Sr₄Bi₂O (space group I4/mmm), Va_O defect
functional: ML-HSE06
remark: further charges may be stable
transition level above valence band (+1/0): 1.1 eV

HgBe₂SeS₂ (space group Cmc2₁), Hᵢ defect
functional: ML-HSE06
remark: further charges may be stable
transition level above valence band (+1/0): 2.1 eV

CaZn₃O₄ (space group Pmn2₁), Hᵢ defect
functional: ML-r2SCAN with HSE06 band edges
remark: further charges may be stable
transition level above valence band (+1/0): 3.1 eV

Mg₃TeSe₂ (space group Cc), Br_Te defect
functional: ML-HSE06
remark: further charges may be stable
transition level above valence band (+1/0): 3.2 eV

SrY₂S₄ (space group Pnma), I_S defect
functional: ML-HSE06
remark: further charges may be stable
transition level above valence band (+1/0): 2.7 eV

ZnBSN (space group Pca21), Al on Zn's site
functional: ML-r2SCAN with HSE06 band edges
remark: further charges may be stable
transition level above valence band (+1/0): 3.7 eV

GaNbO4 (space group C2/m), Ti on Nb's site
functional: ML-r2SCAN with HSE06 band edges
remark: further charges may be stable
transition level above valence band (+1/0): 1.1 eV

Ba₂GeTe₂O₂ (space group P2₁/m), Va_Ge defect
functional: ML-r2SCAN+rVV10 with HSE06 band edges
remark: further charges may be stable
transition level above valence band (+1/0): 0.6 eV

As2O5 (space group P41212), N on O's site
functional: ML-HSE06
remark: further charges may be stable
transition level above valence band (+1/0): 0.5 eV

Ba₂SrWO₆ (space group C2/m), Mg_Ba defect
functional: ML-r2SCAN with HSE06 band edges
remark: further charges may be stable
transition level above valence band (+1/0): 1.2 eV

tantalum pentoxide (Ta₂O₅) (space group C2/c), W_Ta defect
functional: ML-HSE06
remark: further charges may be stable
transition level above valence band (+1/0): 3.6 eV

In₂SiS (space group I-42d), Mg_In defect
functional: ML-DD-RSH-CAM
remark: further charges may be stable
transition level above valence band (+1/0): 0.2 eV

SrAl(BO₃)F₂ (space group P-62c), Va_Al defect
functional: ML-HSE06
remark: further charges may be stable
transition level above valence band (+1/0): 1.2 eV

Zn2Si2AsSb3 (space group C2), Si on Zn's site
functional: ML-r2SCAN with HSE06 band edges
remark: further charges may be stable
transition level above valence band (+1/0): 0.7 eV

Ba2SiO4 (space group Pnma), W on O's site
functional: ML-HSE06
remark: further charges may be stable
transition level above valence band (+1/0): 3.7 eV

Pb(SeO₃)₂ (space group P2₁/c), Va_O defect
functional: ML-HSE06
remark: further charges may be stable
transition level above valence band (+1/0): 1.9 eV